Properties predicted by machine learning (not simulated directly):

monoclinic Mn₂Ni₃Ga intermetallic in No. 12 by ML-r²SCAN -> colour CIELAB (L*) 77.0
orthorhombic Ca₈Cd₄Sb₃As₃O₃ in No. 63 by ML-HSE06 -> predicted band gap with spin-orbit coupling 1.05 eV
AgBa2OsO6 in Fm-3m by ML-r²SCAN -> log moment slope with log volume 0.16
triclinic In₁₇Sc₆SbO₃₆ in No. 1 by ML-r²SCAN -> density 6.19 g/cm³